Estimates, from a fitted model

# ML-estimated band gap energy [eV]
AgI0.2Cl0.8 = 2.73
Rb₂BaMo₂S₈ = 2.14
Ca2AlSbO6 = 4.74
BaLi2SnSe3.3S0.7 = 2.29
Ba₃.₆Cu₀.₄Ga₄GeSe₁₂ = 1.98
KSb(WO₄)₂ = 3.57
Te0.98P0.02HAg3O4 = 2.60
CaY₂Ti₃O₁₀ = 3.37
Ag₂HgSiSe₄ = 1.55
Cd3As1.8P0.2 = 0.17
Eu₃As₂(SeO₄)₄ = 3.04
Ba₃Si₄.₈₅Sn₀.₁₅O₁₃ = 6.22
NaSb₀.₈In₀.₂Te₂ = 0.74
Al2Se2.5Te0.5 = 2.99
MgZnAs₂O₇ = 5.05
Tb₄Si₂Te₃O₇ = 2.27
ordered InSe₀.₅S₀.₅ = 1.54
Bi2.7As0.3Se2NO11 = 3.65
Cs₂Pb₃C₃O₉F₂ = 4.18
NdLuZn₂P₂O₂ (space group P4mm, #99) = 1.91
Rb₃Cd₂Cl₇ = 4.88
BrCl₀.₈F₀.₂ = 2.46
SrMgTi2O6 = 3.38
Co₀.₈Mn₀.₂Cr₂O₄ = 2.71